Estimates, from a fitted model

# ML-estimated band gap [electron volts]; ML-estimated bulk modulus [gigapascals]
KZnAsS3: 2.55, 21.6
BaLu6Si7O24: 6.97, 140
NaBi0.85Sc0.15P2O6: 3.64, 55
YbTaN2O: 1.82, 219
AgAs5H8C3S3: 2.37, 11.6
Zn0.8Mg0.2S: 3.85, 73
RhSeSi: 1.07, 140
Nd3Mg0.175Ba0.325SiS7: 2.75, 66